Estimated by a model fitted to DFT

According to surrogate r²SCAN+rVV10, Fm-3m Ca(111) on Pnma SrCaSi(001) (remark: this method failed a lab check: work of separation) has a work of separation (WoS) of 0.9 J/m^2.

According to surrogate r²SCAN+rVV10, Na(110) on LiTaO3(11−20) (lithium niobate structure) (remark: this method failed a lab check: a work of adhesion's change between two substrates) has an interfacial cleavage energy of 1 J/m^2.

According to surrogate r²SCAN+rVV10, MgF2 (110) (P4_2/mnm)/AlP (110) (F-43m) has a work of separation (WoS) of 1.1 J/m^2.

According to surrogate r²SCAN+rVV10, Pt(001) on SrMoO3(110) (cubic perovskite structure) (remark: this method has passed no lab check, and failed one on pairs that react) has an interfacial cleavage energy of 2.3 J/m^2.

According to surrogate r²SCAN+rVV10, Co2MnSi (110) (Fm-3m)/In2Ge2O7 (110) (C2/m) (remark: this method failed a lab check: work of separation) has a work of separation (WoS) of 1.5 J/m^2.

According to surrogate r²SCAN+rVV10, I4/mmm NbGa3(001) on Pnma TlAgTe(100) (remark: this method failed a lab check: work of separation) has a work of separation (WoS) of 1.1 J/m^2.

According to surrogate r²SCAN+rVV10, P21/c Pd7Se2(001) on Pm-3m KMgH3(110) (remark: this method failed a lab check: work of separation) has a work of separation (WoS) of 1.9 J/m^2.

According to surrogate r²SCAN+rVV10, Si (100) (Fd-3m)/NbRuSb (100) (F-43m) has a work of separation (WoS) of 2.5 J/m^2.